Values estimated by a neural network for real and hypothetical materials (not calculations).

Calculations on the MgSeO3(H2O) homobilayer with ML-r²SCAN+rVV10 (remark: this method failed a lab check) yield a work of separation of 0.29 J m⁻².

Calculations on orthorhombic TiTaP2 (titanium tantalum phosphide) (space group Imm2) with ML-r2SCAN meta-GGA yield an average linear thermal expansion coefficient at room temperature of 7 ppm/K.

Calculations on orthorhombic Y-Au-Ga compound YAuGa2(110) (space group Cmcm) with ML-r2SCAN meta-GGA yield a work function φ of 3.5 eV.

With ML-r²SCAN+U+rVV10, we obtain for orthorhombic CoSc2HfO6 (cobalt scandium hafnium oxide) (space group Ibca) (calculated at 300 K) an isotopically pure lattice thermal conductivity of 6 W/(m K).

Calculations on the rutile-type GeO2 (101)/TiAl (101) interface with ML-r²SCAN+rVV10 with HSE06 band edges yield an Ec − EF at the interface of 0.3 eV.

With ML-r²SCAN with hybrid band edges, we obtain for the Si/a-Be0.6Sr0.4O interface (remark: a learned potential made the glass; this method failed a lab check) a conduction-band offset (Be0.6Sr0.4O1 minus Si) of 1.8 eV.

Calculations on Ge5Zr3N2 (space group Ibam) with ML-r2SCAN meta-GGA yield a shear modulus G of 64 GPa.

Calculations on monoclinic C6H18N4O4 (space group P2_1/c) with ML-r2SCAN meta-GGA yield an electron band mass of 5 m_0.

With ML-r2SCAN meta-GGA, we obtain for triclinic BaZr(PO4)2 (space group P-1) an effective mass of holes of 7 m_0.

Calculations on lithium in tungsten at 550 K with ML-r2SCAN meta-GGA yield a grain boundary segregation free energy of -0.8 eV.

Calculations on F on O's site in Sb2O3 (space group Pccn) (in the growth that favours it most) with ML-r²SCAN with HSE06 band edges (remark: further charges may be stable) yield a formation energy with the Fermi level at midgap of 0.0 eV.

With ML-r2SCAN meta-GGA, we obtain for Pt and Ni on each other's sites in Ca15Zn12NiPt (space group Pmma) (charge: 0) an energy cost of swapping two nearby atoms of 0.0 eV.

With ML-r2SCAN meta-GGA, we obtain for ZnTe (001) covered by LaNi3 an energy per unit interface area of -0.9 J m⁻².

With ML-r2SCAN meta-GGA, we obtain for orthorhombic InSrSbO5 (space group Pnma) a bulk modulus K of 132 GPa.

With ML-r²SCAN, quasi-harmonic to first order, we obtain for tetragonal Ba-Sr-Ga compound BaSrGa2 (space group P4/mmm) a r²SCAN orientation-averaged coefficient of linear thermal expansion at room temperature of 21 ppm/K.

Calculations on Ga0.08Se0.92 glass with ML-r²SCAN+rVV10 (remark: a learned potential made the glass) yield an E_form of 0.0 eV atom⁻¹.

Calculations on a tetragonal MoSi2 (110)/rhombohedral RbTmO2 (0001) stack with ML-r²SCAN+rVV10 with HSE06 band edges (remark: this method failed a lab check; 4f levels left out) yield an Ec − EF at the interface of 4.4 eV.

With ML-r²SCAN+U, we obtain for triclinic LiCo2As3O10 (space group P-1) an electron band mass of 0.5 m_0.

Calculations on a dilute solid solution of tin in W with ML-r2SCAN meta-GGA yield a ΔH_sol (elemental solute reference) of 1.8 eV.

Calculations on amorphous Si69Mg29Al2 oxide with ML-r²SCAN+rVV10 (remark: a learned potential made the glass) yield a density of 2.5 g cm⁻³.

With ML-HSE06+SOC, we obtain for the Ge/Si0.28125Ge0.71875 heterojunction (substrate: Si0.03125Ge0.96875(001)) (remark: this method failed a lab check) a valence-band offset (Ge minus Si0.28125Ge0.71875) of 0.2 eV.

With an ML model of a dielectric-dependent hybrid+SOC, we obtain for the BaTiO3/Ba0.5Sr0.5HfO3 heterojunction (substrate: NdScO3(001)) (remark: this method failed a lab check) a conduction-band offset (Ba0.5Sr0.5HfO3 minus BaTiO3) of 2.0 eV.

With ML-DFT (PBEsol), we obtain for hexagonal MgHf4InN2 (magnesium hafnium indium nitride) (space group P-6m2) a shear modulus G of 86 GPa.

With ML-r²SCAN+rVV10, we obtain for an InSe (0001) [P6_3/mmc]/tetragonal FePd (101) stack (remark: this method failed a lab check) a work of separation of 1.0 J m⁻².

With ML-RPBE, we obtain for hexagonal CaRh6GeP3(10-10) (space group P-6m2) a DFT (RPBE) adsorption energy for C* of 2.4 eV.

With ML-r2SCAN meta-GGA, we obtain for triclinic Cd3Zn4Al4Se12 (cadmium zinc aluminum selenide) (space group P1) an ε∞ (r2SCAN) of 6.1.

Calculations on the (10-1) surface of monoclinic CdGa2Se3 (cadmium gallium selenide) (space group C2/m) with ML-r²SCAN+rVV10 yield a surface formation energy of 0.4 J m⁻².

Calculations on tetragonal Ni6InAs (nickel indium arsenide) (space group P4/mmm) with ML-r2SCAN meta-GGA yield an E_form of -0.1 eV atom⁻¹.

With ML-r²SCAN with HSE06 band edges, we obtain for BP (001) covered by ErGa2 (remark: this method failed a lab check; 4f levels left out) an Ec − EF at the interface of 0.9 eV.

Calculations on orthorhombic Ba6Ni2O9 (barium nickel oxide) (space group Pmmm) with ML-r2SCAN meta-GGA yield a bulk modulus K of 83 GPa.

Calculations on arsenic-site nitrogen (N(As)) in orthorhombic Ca5Ga2As6 (calcium gallium arsenide) (space group Pbam) with ML-HSE06 hybrid DFT (remark: further charges may be stable) yield a (0/-1) level relative to the valence band maximum of 0.6 eV.

Calculations on tetragonal KNa2Ca3HgBr11 (space group P4/mmm) with ML-r²SCAN+rVV10 yield an E_form of -1.8 eV atom⁻¹.